Surrogate-model predictions

| crystal | theory | remark | work of separation [J/m²] |
|---|---|---|---|
| hexagonal PtSb (10-11)/monoclinic BiSe2 (10-1) interface | ML-estimated r2SCAN+rVV10 | this method failed a lab check: work of separation | 1.38 |
| δ-UO3 (100)/tetragonal BaSrTi2O6 (110) [perovskite (100)] interface | ML-estimated r2SCAN+rVV10 | - | 1.16 |
| cubic MgAl2O4 (110)/cubic ZrOS (110) interface | ML-estimated r2SCAN+rVV10 | - | 1.9 |
| bcc W (100)/β-Mo2N (001) interface | ML-estimated r2SCAN+rVV10 | - | 4.74 |
| C15 YRh2 (110)/tetragonal TiAl3 (112) interface | ML-estimated r2SCAN+rVV10 | - | 3.88 |
| hexagonal TiB2 (10-12)/tetragonal TiAl (110) interface | ML-estimated r2SCAN+rVV10 | - | 3.85 |
| orthorhombic CaTi2O4 (001)/tetragonal ZrO2 (100) interface | ML-estimated r2SCAN+rVV10 | this method failed a lab check: work of separation | 1.75 |
| trigonal Ti2O (01-11)/tetragonal AgInS2 (110) interface | ML-estimated r2SCAN+rVV10 | this method failed a lab check: work of separation | 2.23 |
| cubic TaC (100)/cubic CaS (100) interface | ML-estimated r2SCAN+rVV10 | this method failed a lab check: work of separation | 0.63 |
| hexagonal ZrB2 (11-20)/rhombohedral Bi (0001) interface | ML-estimated r2SCAN+rVV10 | - | 1.31 |
| CsCl-type TmTl (110)/1T-PtTe2 (0001) interface | ML-estimated r2SCAN+rVV10 | - | 1.41 |
| rhombohedral Ni3C (01-12)/orthorhombic FeP2 (010) interface | ML-estimated r2SCAN+rVV10 | this method failed a lab check: work of separation | 3.47 |
| Pm-3m HoRh(111) on P63/mmc Cd(10-11) | ML-estimated r2SCAN+rVV10 | - | 2.58 |
| cubic DyH2 (111)/tetragonal Ba2ZnN2 (101) interface | ML-estimated r2SCAN+rVV10 | this method failed a lab check: work of separation | 0.75 |
| α-SrUO4 (01-12)/tetragonal SrTiN2 (001) interface | ML-estimated r2SCAN+rVV10 | - | 0.95 |
| orthorhombic Na3AgO2 (001)/kesterite Cu2ZnSnS4 (100) interface | ML-estimated r2SCAN+rVV10 | - | 0.66 |
| cubic LaNi2 (100)/monoclinic ZrTe3 (001) interface | ML-estimated r2SCAN+rVV10 | - | 1.84 |
| Pnnm FeP2(010) on Pnma Ca2Sn(001) | ML-estimated r2SCAN+rVV10 | - | 1.48 |
| I4/m Nb5Te4(110) on I4/mcm Nb5Ge3(211) | ML-estimated r2SCAN+rVV10 | - | 1.61 |
| orthorhombic SrSnO3 (001)/rock-salt NaI (110) interface | ML-estimated r2SCAN+rVV10 | - | 0.57 |
| Pm-3m YbIn(111) on Pm-3m HoTl(110) | ML-estimated r2SCAN+rVV10 | - | 1.88 |
| P-31c Ti3O(10-10) on Pna21 CdP2(010) | ML-estimated r2SCAN+rVV10 | this method failed a lab check: work of separation | 2.73 |
| I4/mcm CsN3(110) on P6/mmm Li3N(10-10) | ML-estimated r2SCAN+rVV10 | - | 0.32 |
| hexagonal MgB2 (0001)/hexagonal Cd (0001) interface | ML-estimated r2SCAN+rVV10 | - | 1.78 |